crystal, symmetry, system, method, remark, result
AgAl₃As₂Te₂, P4̄m2, Sr substituting for Ag (Sr_{Ag}), ML-HSE06, further charges may be stable, transition level above valence band (+1/0) 1.5 eV
AuSn₄(001) [Ccce]/Ta(110) [Im3̄m], -, -, ML-r²SCAN+rVV10, this method failed a lab check, work of separation 2.9 J/m²